Estimated by a model fitted to DFT

With surrogate HSE, we obtain for a nearest-neighbor F_O–Cu_Hf pair in monoclinic HfO2 (space group P2_1/c) an E_bind ((Cu_Hf–F_O)^-2 formed from Cu_Hf^-3 + F_O^+1, positive if bound) of 1.42 eV.
Calculations on Te on C's site next to interstitial N in 4H-SiC (space group P63mc) with ML-HSE yield an E_bind (neutral pair from neutral constituents, positive if bound) of 1.1 eV.